Estimates, from a fitted model

# ML-estimated band gap [eV]; ML-estimated Debye temperature θ_D [K]; ML-estimated room-temperature thermal conductivity [W/(m K)]; ML-estimated temperature of fusion [kelvin]
HfS0.11Se1.89 | 1.20 200 4.17 1658
K2V0.99Cr0.01CuS4 [Fddd] | 1.80 230 1.46 1045
Na2Li2Eu2Ge4Se13 | 1.68 180 0.91 942
AuAl0.44In0.56Te2 | 0.98 160 0.95 998
Sn2SbS1.7Se0.3I3 | 1.57 150 0.486 676
NiCa2O4 | 1.24 490 3.72 1695
Pb0.9In0.1S | 0.92 190 0.80 1147
In0.7Sb1.3Te0.06 | 0.48 180 3.30 716
YZn3P3 | 0.81 380 4.01 1530
Ho3Sc3Al2CS10 | 1.88 350 1.57 1641
NaAg2BiTe3 | 0.62 140 0.300 847
H4Pb3C4I4O4 | 3.06 140 1.01 647
BeH8S8Se | 3.06 240 1.13 402
Ba3AuS4Cl | 2.18 190 0.75 1397
SrNb2O3(PO4)2 | 3.46 460 2.06 1533
OsBS | 1.32 390 22.8 1752
AlSb4As3 | 0.67 230 1.96 742
AgCl0.4I0.6 | 2.46 110 0.183 663
RbLu7Se11 [Cmce] | 1.75 200 1.52 1876
KEuGeSe4 | 1.39 160 0.96 1052
As0.3P0.7O2 | 5.66 340 2.73 674
Ce2N0.85O0.15Cl3 | 3.29 260 1.62 1475
FeH3 | 2.78 730 17.3 793
BaGd6Nb2Tc6O27 | 1.60 430 1.76 1847